Machine-learning estimates, not calculations

Within estimated r2SCAN+rVV10, Ti(10-10) [P6₃/mmc] on ZrGeO₄(001) [I4₁/a] (remark: this method failed a lab check: work of separation) is found to have a work of separation of 3.19 J/m².
Within estimated r2SCAN+rVV10, LaZn₅(11-21) [P6/mmm] on Ga₂O₃(10-11) [R-3c] (remark: this method failed a lab check: work of separation) is found to have a work of separation of 2.18 J/m².
Within estimated r2SCAN+rVV10, LiPb(01-12) [R-3m] on PtGe(101) [Pnma] is found to have a work of separation of 1.71 J/m².
Within estimated r2SCAN+rVV10, TiC(100) [Fm-3m] on WB₂(10-12) [P6₃/mmc] is found to have a work of separation of 2.65 J/m².
LaZn(110) [Pm-3m] on Mg₂PN₃(100) [Cmc2₁] was studied in estimated r2SCAN+rVV10 (remark: this method failed a lab check: work of separation), where its work of separation equals 1.49 J/m².
Hf₂Ge(101) [I4/mcm] on WSi₂(001) [I4/mmm] was studied in estimated r2SCAN+rVV10, where its work of separation equals 3.66 J/m².
Within estimated r2SCAN+rVV10, MgAu(110) [Pm-3m] on NdCd(111) [Pm-3m] is found to have a work of separation of 1.72 J/m².
Nb₂Se(001) [C2/m] on CdBr₂(0001) [P6₃mc] was studied in estimated r2SCAN+rVV10 (remark: this method failed a lab check: work of separation), where its work of separation equals 0.4 J/m².
P42/mnm IrO2(101) on P4/nmm LaOF(101) was studied in estimated r2SCAN+rVV10 (remark: this method failed a lab check: work of separation), where its work of separation equals 1.47 J/m².
Pmmn Cu3Al(001) on C2/m As2Te3(100) was studied in estimated r2SCAN+rVV10 (remark: this method failed a lab check: work of separation), where its work of separation equals 1.03 J/m².
Within estimated r2SCAN+rVV10, I4/m Zr5Te4(110) on P63/mmc AgAlO2(11-20) (remark: this method failed a lab check: work of separation) is found to have a work of separation of 1.25 J/m².
Within estimated r2SCAN+rVV10, SrAg₅(0001) [P6/mmm] on Hf₃Si₂(110) [P4/mbm] is found to have a work of separation of 2.84 J/m².